BaAu2C2F16 in R3m / ML-r2SCAN+rVV10 / highest LO phonon frequency at Γ 1202 1/cm
AgYSnS$_2$Se in Cmcm, no. 63 / ML-r2SCAN+rVV10 / highest LO phonon frequency at Γ 307 1/cm
C8H7BaNO5 in P-1 / ML-DFT-r2SCAN / highest LO phonon frequency at Γ 3510 1/cm
Al$_2$BeGeN$_4$ in Pmn2$_1$, no. 31 / ML-DFT-r2SCAN / highest LO phonon frequency at Γ 942 1/cm